Task: estimate the ML-RPBE result for the (12-30) surface plane of intermetallic Ta3Co16 (P63/m, #176).
Answer: hydrogen adsorption energy calculated with the RPBE functional -0.64 eV

Task: estimate the ML-RPBE result for the (103) surface of Ni4PdAlP (P4/mmm).
Answer: sulfur adsorption energy calculated with the RPBE functional -1.77 eV

Task: estimate the ML model of the study of adsorption in HSE06+D4 (starting from r2SCAN+rVV10's structures) result for the (110) surface plane of silver aluminum sulfide AgAlS2 (I-42d, #122).
Answer: HSE06-D4 adsorption energy of CO -0.56 eV

Task: estimate the ML-r²SCAN result for the (331) surface plane of intermetallic TiTaMnRu (F-43m, #216).
Answer: r²SCAN ΔE_ads(O) -2.76 eV

Task: estimate the ML-RPBE result for the (0001) surface plane of nickel carbide Ni2C (R-3m, #166).
Answer: DFT-RPBE COOH adsorption energy -0.57 eV

Task: estimate the ML-RPBE result for the (301) surface plane of niobium germanide Nb8Ge (I4/mmm, #139).
Answer: oxygen adsorption energy calculated with the RPBE functional -2.35 eV

Q: What does ML-RPBE give for the (10-10) surface plane of manganese phosphide MnP (P63/mmc, #194)?
A: The nitrogen adsorption energy calculated with the RPBE functional is 0.43 eV.

Q: What does ML-RPBE give for the (001) surface plane of copper cobalt telluride CuCoTe (P4/nmm, #129)?
A: The oxygen adsorption energy calculated with the RPBE functional is 2.13 eV.

Q: What does an ML model of the study of adsorption in HSE06 (starting from r2SCAN's structures) give for the (0001) surface plane of strontium zirconium chloride SrZrCl6 (P-31c, #163)?
A: The ΔE_ads(CO) at the HSE06 level is -0.14 eV.

Q: What does ML-RPBE give for the (210) surface plane of intermetallic Ta6CrAl (Pm-3, #200)?
A: The hydrogen adsorption energy calculated with the RPBE functional is -0.86 eV.

Q: What does ML-BEEF-vdW, on RPBE's structures give for the (010) surface plane of Y4SiN3 (Cmmm, #65)?
A: The BEEF-vdW adsorption energy of OH is -1.89 eV.

Q: What does ML-r²SCAN give for the (11-20) surface of AlMoO3 (P-31m)?
A: The r²SCAN ΔE_ads(F) is -1.86 eV.

Task: estimate the ML-r²SCAN result for the (100) surface plane of LuAsP4 (P21/m, #11).
Answer: r²SCAN ΔE_ads(N) 0.40 eV

Q: What does ML-RPBE give for the (010) surface of Ir3Bi2Te (Cmcm)?
A: The hydrogen adsorption energy calculated with the RPBE functional is -0.50 eV.

Task: estimate the ML-RPBE result for the (11-21) surface plane of scandium molybdenum iridium nitride Sc2Mo2Ir2N3 (P-3, #147).
Answer: hydrogen adsorption energy calculated with the RPBE functional -0.80 eV

Task: estimate the ML model of the study of adsorption in HSE06+D4 (starting from r2SCAN's structures) result for the (10-10) surface plane of vanadium oxide V3O4 (P63/m, #176).
Answer: HSE06+D4 adsorption energy of nitrogen -1.79 eV

Q: What does an ML model of the study of adsorption in HSE06+D4 (starting from r2SCAN+rVV10's structures) give for the (111) surface of Ag3Au2Zn (Fddd)?
A: The HSE06+D4 adsorption energy of sulfur is -0.66 eV.

Q: What does ML-RPBE give for the (0001) surface of Rb4Zn7Ga2 (R-3m)?
A: The hydrogen adsorption energy calculated with the RPBE functional is 0.12 eV.

Q: What does ML-RPBE give for the (11-3) surface plane of Ti2W4C3N (C2/c, #15)?
A: The nitrogen adsorption energy calculated with the RPBE functional is -1.35 eV.

Task: estimate the ML-r²SCAN result for the (001) surface plane of intermetallic Au3PdBe3 (I4mm, #107).
Answer: r²SCAN ΔE_ads(H) -0.01 eV

Q: What does an ML model of the study of adsorption in HSE06 (starting from r2SCAN's structures) give for the (10-1) surface plane of Nb5Sb2Te2 (C2/m, #12)?
A: The E_ads(H) from HSE06 is -0.01 eV.

Q: What does ML-RPBE give for the (110) surface plane of Mg2Pt4OSn (Fd-3m, #227)?
A: The sulfur adsorption energy calculated with the RPBE functional is -1.22 eV.

Q: What does ML-RPBE give for the (01-12) surface plane of LiCa2Ge6B12 (R3, #146)?
A: The chlorine adsorption energy calculated with the RPBE functional is -1.74 eV.

Q: What does ML-r²SCAN give for the (21-32) surface plane of intermetallic MnSn (P6/mmm, #191)?
A: The r²SCAN ΔE_ads(H) is -0.54 eV.

Q: What does ML-RPBE give for the (112) surface plane of intermetallic TiNbAl6 (P4/mmm, #123)?
A: The carbon adsorption energy calculated with the RPBE functional is 1.84 eV.

Task: estimate the ML-RPBE result for the (10-14) surface plane of intermetallic Pd4Cd3 (R-3, #148).
Answer: carbon adsorption energy calculated with the RPBE functional 3.35 eV

Q: What does ML-RPBE give for the (100) surface plane of Sb7S10 (Cc, #9)?
A: The DFT-RPBE OH adsorption energy is 0.58 eV.

Q: What does ML-r²SCAN give for the (100) surface plane of zirconium nickel silicide Zr2Ni3Si2 (Pmma, #51)?
A: The r²SCAN ΔE_ads(H) is -1.11 eV.

Q: What does ML-RPBE give for the (100) surface of Ba3Ir2Al (P21/c)?
A: The oxygen adsorption energy calculated with the RPBE functional is -1.58 eV.

Q: What does ML-r²SCAN give for the (001) surface plane of Ge9O3N10 (P21/m, #11)?
A: The r²SCAN ΔE_ads(Cl) is -0.02 eV.

Q: What does ML-r²SCAN give for the (210) surface plane of calcium platinum oxide CaPt2O4 (P42/mmc, #131)?
A: The r²SCAN ΔE_ads(H) is -1.32 eV.

Q: What does an ML model of the study of adsorption in HSE06+D4 (starting from r2SCAN's structures) give for the (0001) surface of CrMo2In2C2 (P3m1)?
A: The HSE06+D4 adsorption energy of hydrogen is 0.03 eV.